Machine-learning estimates, not calculations

Crystal  System  Functional  Binding energy of the complex (Cu_i• + F_i′ ⇌ (Cu_i-F_i)×, positive means attraction) [eV]
monoclinic HfO2  fluorine interstitial neighboring the copper interstitial  ML-predicted HSE06  0.64